Estimated by a model fitted to DFT

Within ML-predicted HSE06, Re on Ga's site next to Zn on Ga's site in In0.5Ga0.5As, with In and Ga in alternate (001) planes (the real alloy is mostly random) is found to have a binding energy for all-neutral constituents of 0.74 eV.
Within ML-DFT-HSE06, Se on O's site next to interstitial vanadium (V, which isn't a vacancy) in anatase TiO2 [I41/amd] is found to have an Eb (Se_O^{0} + vanadium_i^{+2} -> (Se_O-vanadium_i)^{+2}, positive means attraction) of 0.04 eV.
The nearest-neighbour configuration of one Te atom in place of a host Ge atom and the Sn-on-Ge substitution in Ge-I was studied in estimated HSE06, where its energy released by the reaction Sn_Ge(0) + Te_Ge(+2) → Sn_Ge–Te_Ge(+2) equals 0.06 eV.
A complex of a Si_In substitution and a F atom at an interstitial site in zinc-blende InP was studied in ML-HSE06, where its fixed-charge binding energy (q = 0) equals 0.5 eV.
B on C's site next to interstitial N in C [Fd-3m] was studied in ML-estimated HSE06, where its complex binding energy for total charge +1 equals 2.15 eV.
Au on Si's site next to interstitial Cl in diamond cubic Si [Fd-3m] was studied in surrogate HSE06, where its binding energy with the Fermi level at the valence band's top equals 0.67 eV.
Within ML-estimated HSE06, S on O's site next to interstitial N in rutile SnO2 is found to have a fixed-charge binding energy for S_O(0) + N_i(-1) → S_O–N_i(-1) of 0.15 eV.
A pair made of vanadium in an interstitial position and Nb on the Si site in quartz (silicon(IV) oxide) [P3221] was studied in ML-predicted HSE06, where its E_bind (energy cost of separating the pair) for (Nb_Si-vanadium_i) (q = +3) formed from Nb_Si (q = +1) + vanadium_i (q = +2) equals -1.36 eV.
O at an interstitial site directly beside one Nb atom in place of a host Mo atom in bulk 2H-MoS2 was studied in ML-estimated HSE06, where its binding energy (Fermi level at the conduction band's bottom) equals 0.08 eV.
The first-neighbour pair formed by substitutional B on the Zn site and C at a site normally held by Se in zinc-blende ZnSe was studied in estimated HSE06, where its pair binding energy (B_Zn(+1) + C_Se(-1) → B_Zn–C_Se(0)) equals 0.81 eV.
A gallium atom occupying an oxygen site next to strontium replacing a lanthanum atom in hexagonal La2O3 [P-3m1] was studied in ML-predicted HSE06, where its binding energy (positive if they attract) (Ga_O(-3) + Sr_La(-1) → Ga_O–Sr_La(-4)) equals -0.28 eV.
The nearest-neighbour configuration of a single Y atom replacing Ga and an extra K atom between lattice sites in β-Ga2O3 [C2/m] was studied in ML-estimated HSE06, where its binding energy with the Fermi level at the conduction band's bottom equals 0.1 eV.
Within estimated hybrid DFT (HSE06), Ba on Ga's site next to interstitial vanadium (V, which isn't a vacancy) in wurtzite GaN [P63mc] is found to have a binding energy (positive if they attract) (Ba_Ga(-1) + vanadium_i(+3) → Ba_Ga–vanadium_i(+2)) of 2.04 eV.
The Cu_Zn-Sr_Zn complex in wurtzite ZnO was studied in estimated HSE06, where its binding energy evaluated at mid-gap equals 0.11 eV.
The O monovacancy adjacent to a single Zn atom replacing Ge in quartz-type GeO2 was studied in ML-HSE06, where its binding energy (positive if they attract) (Zn_Ge(0) + v_O(+2) → Zn_Ge–v_O(+2)) equals 1.65 eV.
The C_i defect immediately neighbouring the Fe_Si substitutional defect in β-Si3N4 was studied in ML-predicted HSE06, where its binding energy (attraction positive) for Fe_Si(-1) + C_i(+1) → Fe_Si–C_i(0) equals 1.75 eV.
A complex of Lu occupying one Si site and N at a site normally held by O at nearest-neighbour separation in Si2N2O [Cmc21] was studied in ML-HSE06, where its binding energy (positive if they attract) (Lu_Si(0) + N_O(0) → Lu_Si–N_O(0)) equals 0.91 eV.
A nearest-neighbor pair of a hydrogen interstitial and a P_Hf substitution in ferroelectric orthorhombic HfO2 was studied in ML-HSE06, where its complex binding energy for total charge -4 equals 0.73 eV.
Within ML-predicted HSE06, nitrogen replacing an oxygen atom next to antimony at a gallium site in InGaZnO4 [P2/m] (an ordered alloy) is found to have a binding energy (positive if they attract) (N_O(-1) + Sb_Ga(+2) → N_O–Sb_Ga(+1)) of 1.41 eV.
H at an interstitial site directly beside the La-on-W substitution in 2H-WSe2 [P63/mmc] was studied in ML-predicted HSE06, where its binding energy (positive if they attract) (La_W(-2) + H_i(+1) → La_W–H_i(-1)) equals 1.19 eV.
Within ML-HSE06, the nearest-neighbour pair of one Al atom in place of a host B atom and Cu at an interstitial site in cubic BN is found to have an energy gain upon Al_B(0) + Cu_i(-1) → Al_B–Cu_i(-1) of 0.78 eV.
Within ML-estimated HSE06, one Cd atom in place of a host Zn atom adjacent to the Zn monovacancy in cubic ZnTe is found to have a binding energy of the 0 complex of 0.24 eV.
Within ML-estimated HSE06, the Zr_Al-C_i complex in wurtzite AlN [P63mc] is found to have a pair binding energy for a Fermi level at mid-gap of 0.85 eV.
Within ML-HSE06, Re occupying one Zn site and a vacancy on the S sublattice side by side in cubic ZnS is found to have a neutral-state association energy of 1.11 eV.
C occupying one In site adjacent to the Zr-on-In substitution in bixbyite In2O3 was studied in surrogate HSE06, where its neutral complex dissociation energy equals 0.2 eV.
Within estimated HSE06, Zn on Ca's site next to a vacancy of Ca in CaF2 [Fm-3m] is found to have a neutral-state association energy of 0.72 eV.
Within estimated HSE06, Fe occupying one W site and O at an interstitial site on neighbouring sites in 2H-WS2 [P63/mmc] is found to have a binding energy with pair and constituents neutral of 0.28 eV.
Within ML-HSE06, the 1NN complex of one N atom in an interstitial position with a single N atom replacing O in HfZrO4 [Pc] (an ordered alloy) is found to have a binding energy at E_F = the conduction band's bottom of -0.03 eV.
Within ML-estimated HSE, La on Al's site next to interstitial vanadium (V, which isn't a vacancy) in α-Al2O3 [R-3c] is found to have a binding energy of the complex (energy released on pairing) for (La(Al)-vanadium(i))^{0} formed from La(Al)^{0} + vanadium(i)^{0} of 0.55 eV.
Mg on C's site next to Pd on Si's site in 4H-SiC was studied in surrogate HSE06, where its binding energy, neutral complex from neutral partners equals 2.38 eV.
Within ML-estimated HSE06, a complex of an extra, interstitial F atom and a Li interstitial in zinc-blende GaAs is found to have a complex binding energy for total charge 0 of 0.55 eV.
A Sn_Ge substitution beside substitutional Bi on the Si sublattice in SiGe, ordered as zinc blende (the real alloy is random) was studied in ML-predicted HSE06, where its neutral complex dissociation energy equals 0.04 eV.